Estimates for ideal, clean interfaces

Within ML-predicted r²SCAN+rVV10, P4/mmm PdHg(111) on Pm-3m RuAl(110) is found to have an interface separation energy of 2.9 J/m^2.

Within ML-predicted r²SCAN+rVV10, Ni3Ge(110) deposited on hexagonal gallium nitride (11-20) (remark: this method failed a lab check: work of separation) is found to have an interface separation energy of 2.6 J/m^2.

Within ML-predicted r²SCAN+rVV10, germanium selenide (100) deposited on indium nitride (10-10) is found to have an interface separation energy of 1.3 J/m^2.

Within ML-predicted r²SCAN+rVV10, Pm-3m NdZn(110) on P42/mnm MoO2(001) is found to have an interface separation energy of 2.6 J/m^2.

Within ML-predicted r²SCAN+rVV10, copper(I) chloride (110) deposited on sodium bifluoride (11-20) is found to have an interface separation energy of 0.3 J/m^2.

F-43m NiMnSb(111) on P63/mmc MoS2(0001) was studied in ML-predicted r²SCAN+rVV10 (remark: this method failed a lab check: work of separation), where its interface separation energy equals 1.1 J/m^2.

scandium monoselenide (100) deposited on barium oxide (100) was studied in ML-predicted r²SCAN+rVV10 (remark: this method failed a lab check: work of separation), where its interface separation energy equals 1.1 J/m^2.

P6/mmm TiB2(10-11) on Pm-3m VTc(111) was studied in ML-predicted r²SCAN+rVV10, where its interface separation energy equals 4.2 J/m^2.